ML estimates for materials that may not exist (not first-principles results).

With ML-HSEsol, we obtain for ZnAlSbTe (space group R3m) (remark: without LO-TO splitting) a top zone-centre optical mode of 328 1/cm.

With ML-r2SCANh, we obtain for CdNbO3 (space group C2/m, no. 12) (remark: without LO-TO splitting) a top zone-centre optical mode of 852 1/cm.

With ML-r²SCAN, we obtain for ZnIn2SnO6 (space group R3, no. 146) (remark: without LO-TO splitting) a top zone-centre optical mode of 635 1/cm.

Calculations on Rb3HTe2O8 (space group C2/m, no. 12) with ML-r2SCANh (remark: without LO-TO splitting) yield a top zone-centre optical mode of 1948 1/cm.

Calculations on ZnBeTe2 (space group R3m, no. 160) with ML-r²SCAN (remark: without LO-TO splitting) yield a top zone-centre optical mode of 459 1/cm.

With ML-r²SCAN, we obtain for cubic magnesium dioxide (remark: without LO-TO splitting) a top zone-centre optical mode of 880 1/cm.

With ML-r²SCAN, we obtain for Ca3Al6V2C6O29 (space group P-1) (remark: without LO-TO splitting) a top zone-centre optical mode of 1534 1/cm.

With ML-r²SCAN, we obtain for RbTa(PO4)2 (space group C2/m, no. 12) (remark: without LO-TO splitting) a top zone-centre optical mode of 1284 1/cm.

With ML-r2SCAN+U, we obtain for AlMoF4 (space group I4_1md, no. 109) (remark: without LO-TO splitting) a top zone-centre optical mode of 630 1/cm.

With ML-r²SCAN, we obtain for RbBe2(AlO3)F2 (space group R32) (remark: without LO-TO splitting) a top zone-centre optical mode of 1019 1/cm.

With ML-r2SCAN+U, we obtain for La3WO7 (space group Cmcm, no. 63) (remark: without LO-TO splitting) a top zone-centre optical mode of 766 1/cm.

With ML-r2SCAN+rVV10, we obtain for barium gallate (space group P2_1, no. 4) (remark: without LO-TO splitting) a top zone-centre optical mode of 783 1/cm.

Calculations on ZnWNF5 (space group P4, no. 75) with ML-r2SCANh (remark: without LO-TO splitting) yield a top zone-centre optical mode of 1056 1/cm.

With ML-r²SCAN, we obtain for CaNiO (space group P4_2/mmc, no. 131) (remark: without LO-TO splitting) a top zone-centre optical mode of 610 1/cm.

With ML-r²SCAN, we obtain for NbNi2 (space group Immm, no. 71) (remark: without LO-TO splitting) a top zone-centre optical mode of 261 1/cm.

Calculations on Rb3V(PO4)2 (space group P-3m1) with ML-r2SCAN+U (remark: without LO-TO splitting) yield a top zone-centre optical mode of 1147 1/cm.